Estimated by a model fitted to DFT

| Formula | Symmetry | System | Method | Remark | Result |
|---|---|---|---|---|---|
| AlAs | - | Au_int [+1], zinc-blende | estimated r2SCAN | - | migration barrier 0.47 eV |
| bixbyite In2O3 | - | Fe atom occupying an In site paired with Si in place of one In atom | estimated HSE06 | shallow levels aren't counted | +2/+1 level, VBM-referenced 0.43 eV |
| InGaZnO4 | P2/m | Li on the Zn site paired with Mg at a Ga site, an ordered alloy | ML-predicted HSE06 | - | stabilization energy of the pair in Li_Zn(-1) + Mg_Ga(-1) → Li_Zn–Mg_Ga(-2) -0.41 eV |
| In0.5Ga0.5As, with In and Ga in alternate (001) planes (the real alloy is mostly random) | - | As on Ga's site next to Sn on In's site | estimated HSE06 | shallow levels aren't counted | thermodynamic charge transition level (+2/+1) from the valence band 0.29 eV |
| β-Ga2O3 | C2/m | complex of a carbon atom occupying an oxygen site and lanthanum replacing a gallium atom | ML-HSE06 | - | stabilization energy of the pair in C_O(+2) + La_Ga(0) → C_O–La_Ga(+2) 0.35 eV |
| Au | Fm-3m | Co hopping via vacancies, fcc, on Au's site, paired with a vacancy of Au | estimated r2SCAN | - | hopping barrier for long-range diffusion 0.74 eV |
| cubic Sc2O3 | Ia-3 | first-neighbour pair formed by As occupying one O site and Be substituting for Sc | ML-predicted HSE06 | - | complex binding energy, As_O(+5) + Be_Sc(+1) → As_O–Be_Sc(+6) 3.13 eV |
| Si2N2O | Cmc21 | B_Si-Cl_i pair | surrogate HSE06 | shallow levels aren't counted | ε(+1/0) above the valence band maximum 0.39 eV |
| Cu2O | Pn-3m | In substituting for Cu paired with interstitial Li | ML-estimated HSE06 | - | binding energy of the neutral pair 0.07 eV |
| wurtzite ZnO | - | nearest-neighbour pair of substitutional As on the O site and substitutional N on the O site | ML-estimated HSE06 | - | binding energy for all-neutral constituents 1 eV |
| alpha-Ge | - | complex of a single Ag atom replacing Ge and one H atom in place of a host Ge atom at nearest-neighbour separation | ML-estimated HSE06 | - | binding energy for Ag_Ge(0) + H_Ge(-3) + h⁺ → Ag_Ge–H_Ge(-2) 0.97 eV |
| rutile SnO2 | - | Ag_Sn-Mn_Sn pair | estimated HSE06 | shallow levels aren't counted | position of the 0/-1 level above the VBM 1.24 eV |
| YF3 | Pnma | substitutional Br on the F sublattice diffusing with a F vacancy carrying total charge -1, orthorhombic | ML-r2SCAN | - | long-range migration barrier 2.32 eV |
| wurtzite AlN | P63mc | substitutional La on the Al site and interstitial Ni on neighbouring sites | ML-predicted HSE06 | shallow levels aren't counted | +1/0 level, VBM-referenced 2.68 eV |
| alpha-SnO | P4/nmm | first-neighbour pair formed by B substituting for Sn and substitutional Fe on the Sn site | surrogate HSE06 | shallow levels aren't counted | 0/-1 charge-state transition energy above the VBM 0.57 eV |
| zinc-blende ZnS | - | +1 state of interstitial As atoms | surrogate r2SCAN | - | hopping barrier for long-range diffusion 0.72 eV |
| hafnon, HfSiO4 | - | Mo occupying one Si site as a nearest neighbour of one Hf atom in an interstitial position | ML-estimated HSE06 | - | binding energy of the pair in charge state -1 2.93 eV |
| monoclinic ZrO2 | P21/c | Ge_Zr-Si_Zr pair | ML-HSE06 | - | energy gain upon Ge_Zr(-2) + Si_Zr(-1) → Ge_Zr–Si_Zr(-3) 0.13 eV |
| m-HfO2 | - | W in place of one Hf atom beside a Nb_Hf substitution | ML-HSE06 | - | energy released by the reaction Nb_Hf(0) + W_Hf(0) → Nb_Hf–W_Hf(0) 0.05 eV |
| ZrSiO4 | - | +1 state of interstitial Ga, zircon-type | ML-predicted HSE06 | - | migration barrier 0.22 eV |
| wurtzite BeO | - | Y occupying one Be site as a nearest neighbour of one La atom in place of a host Be atom | estimated HSE06 | - | binding energy evaluated at the valence band's top -0.71 eV |
| rutile TiO2 | P42/mnm | 1NN complex of Cl at an interstitial site with the O vacancy | estimated HSE06 | - | defect-pair binding energy for v_O(+2) + Cl_i(0) → v_O–Cl_i(+2) 0.59 eV |
| HfZrO4 | Pc | single Sc atom replacing Zr immediately neighbouring one Sc atom in place of a host Hf atom, an ordered alloy | surrogate HSE06 | shallow levels aren't counted | ε(0/-2) measured down from the conduction band edge 4.37 eV |
| SiGe, ordered as zinc blende (the real alloy is random) | - | O replacing a Si atom beside a B_Ge substitution | ML-estimated HSE06 | shallow levels aren't counted | ε(+1/0) referenced to the valence band edge 0.49 eV |